Surrogate-model predictions

Compound & Method & Remark & Work of separation W_sep [J m-2] \\
\hline
film of Mo3Ge(111) on KErS2(0001) & ML-r²SCAN+rVV10 & this method failed a lab check: work of separation & 0.46 \\